Estimates, from a fitted model

Typical value at room temperature, ML-estimated band gap of SeSbP: 1.2 eV

As discussed, the ML-estimated band-gap energy of Hg₃AsO₄H is 2.88 eV.

The ML-estimated band gap characteristic of Nd₂MgPdO₆ is 1.95 eV.

- Sr₁₅Ca₂As₉Br₂F₅: ML-estimated band gap ~ 1.81 eV